# Learned estimates of DFT results for real and hypothetical materials

ML-r²SCAN with HSE06 band edges run on Mo2N on CdSe(0001) (remark: this method failed a lab check) finished: electron barrier = -0.36 eV
ML-r²SCAN with HSE06 band edges run on Sc₂Pt deposited on 4H-SiC(000-1) (remark: this method failed a lab check) finished: electron barrier = 1.23 eV
ML-r²SCAN with HSE06 band edges run on CoIn₃ deposited on Cd₂SeTe(001) (remark: this method failed a lab check) finished: electron barrier = -0.03 eV
ML-r²SCAN with HSE06 band edges run on Co2Si on Si(111), with segregated Sb (remark: this method failed a lab check) finished: electron barrier = 0.34 eV
ML-r²SCAN with HSE06 band edges run on HfH₂ deposited on Si(111) (remark: this method failed a lab check) finished: electron barrier = 0.31 eV
ML-r²SCAN with HSE06 band edges run on NiAs deposited on diamond(110) (remark: this method failed a lab check) finished: electron barrier = 4.08 eV
ML-r²SCAN with HSE06 band edges run on NbB₂ deposited on ZnO(10-10) (remark: this method failed a lab check) finished: electron barrier = -0.05 eV
ML-r²SCAN with HSE06 band edges run on ScNi deposited on ZnTe(001) (remark: this method failed a lab check) finished: electron barrier = 0.88 eV
ML-r²SCAN with HSE06 band edges run on ZrRuSi deposited on GaAs(001) (remark: this method failed a lab check) finished: electron barrier = 0.56 eV
ML-r²SCAN with HSE06 band edges run on ZrMo₂ deposited on Si(110), with segregated Ge (remark: this method failed a lab check) finished: electron barrier = 0.37 eV
ML-r²SCAN with HSE06 band edges run on Ti₂Pd deposited on GaP(001) (remark: this method failed a lab check) finished: electron barrier = 1.03 eV
ML-r²SCAN with HSE06 band edges run on Cu₂As deposited on AlSb(110) (remark: this method failed a lab check) finished: electron barrier = 0.99 eV
ML-r²SCAN with HSE06 band edges run on Sc₅Si₃ deposited on c-BN(110) (remark: this method failed a lab check) finished: electron barrier = 2.92 eV
ML-r²SCAN with HSE06 band edges run on InBi deposited on 4H-SiC(000-1) (remark: this method failed a lab check) finished: electron barrier = 2.56 eV
ML-r²SCAN with HSE06 band edges run on PdSi deposited on 3C-SiC(001) (remark: this method failed a lab check) finished: electron barrier = 0.51 eV
ML-r²SCAN with HSE06 band edges run on Pt₃In deposited on β-Ga₂O₃(001) (remark: this method failed a lab check) finished: electron barrier = 1.22 eV
ML-r²SCAN with HSE06 band edges run on TiAl deposited on Ga₂AsSb(001) (remark: this method failed a lab check) finished: electron barrier = 0.02 eV
ML-r²SCAN with HSE06 band edges run on ScIr deposited on Ga₂AsSb(001) (remark: this method failed a lab check) finished: electron barrier = -0.05 eV
ML-r²SCAN with HSE06 band edges run on ZrPd3 on Si(111), with segregated Pt (remark: this method failed a lab check) finished: electron barrier = 0.64 eV
ML-r²SCAN with HSE06 band edges run on HfZn₂ deposited on AlN(000-1) (remark: this method failed a lab check) finished: electron barrier = 2.86 eV
ML-r²SCAN with HSE06 band edges run on YPd3 on GaP(110) (remark: this method failed a lab check) finished: electron barrier = 1.28 eV
ML-r²SCAN with HSE06 band edges run on BaSi6 on Si(110), with segregated Zr (remark: this method failed a lab check) finished: electron barrier = 0.41 eV
ML-r²SCAN with HSE06 band edges run on V₂H deposited on ZnO(000-1) (remark: this method failed a lab check) finished: electron barrier = 0.15 eV
ML-r²SCAN with HSE06 band edges run on Pt₂Si deposited on GaN(10-10) (remark: this method failed a lab check) finished: electron barrier = 0.77 eV
ML-r²SCAN with HSE06 band edges run on ScFe₂ deposited on Si(111), with segregated Sr (remark: this method failed a lab check) finished: electron barrier = 0.27 eV
ML-r²SCAN with HSE06 band edges run on MgGa2 on InAlP2(110) (remark: this method failed a lab check) finished: electron barrier = 1.04 eV
ML-r²SCAN with HSE06 band edges run on YSe deposited on β-Ga₂O₃(100) (remark: this method failed a lab check) finished: electron barrier = 0.17 eV
ML-r²SCAN with HSE06 band edges run on Yb₃Ge₅ deposited on β-Ga₂O₃(010) (remark: this method failed a lab check) finished: electron barrier = 0.23 eV
ML-r²SCAN with HSE06 band edges run on MoRh₃ deposited on AlN(0001) (remark: this method failed a lab check) finished: electron barrier = 3.29 eV
ML-r²SCAN with HSE06 band edges run on Sc₂Pt deposited on GaN(10-10) (remark: this method failed a lab check) finished: electron barrier = 0.81 eV
ML-r²SCAN with HSE06 band edges run on NbB₂ deposited on AlN(10-10) (remark: this method failed a lab check) finished: electron barrier = 2.54 eV
ML-r²SCAN with HSE06 band edges run on YRh2 on AlGaN2(000-1) (remark: this method failed a lab check) finished: electron barrier = 1.13 eV